Estimates for ideal, clean interfaces

Pm-3n V3Sb(100) on F-43m BAs(100) by ML-estimated r²SCAN+rVV10 (remark: this method failed a lab check: work of separation) -> interface separation energy 3.67 J/m^2
cubic LaPb$_3$(100)/monoclinic yttrium disilicate (010) by ML-estimated r²SCAN+rVV10 (remark: this method failed a lab check: work of separation) -> interface separation energy 0.95 J/m^2
bcc cesium(110)/hexagonal silver cobalt oxide (10$\bar{1}$0) by ML-estimated r²SCAN+rVV10 (remark: this method failed a lab check: work of separation) -> interface separation energy 0.88 J/m^2
F-43m CuCl(100) on I41/amd TiO2(112) by ML-estimated r²SCAN+rVV10 -> interface separation energy 0.81 J/m^2
tetragonal strontium molybdate (001)/wolframite nickel tungstate (120) by ML-estimated r²SCAN+rVV10 -> interface separation energy 0.82 J/m^2
P-3m1 SnSe2(0001) on F-43m ZnS(111)B by ML-estimated r²SCAN+rVV10 -> interface separation energy 0.33 J/m^2
zinc(0001) bonded to rock salt-type sodium fluoride (001) by ML-estimated r²SCAN+rVV10 (remark: this method failed a lab check: a work of adhesion's change between two substrates) -> work of interfacial separation per unit area 0.34 J/m^2
Cmcm YSi(010) on P-6m2 NbN(10-12) by ML-estimated r²SCAN+rVV10 -> interface separation energy 2.81 J/m^2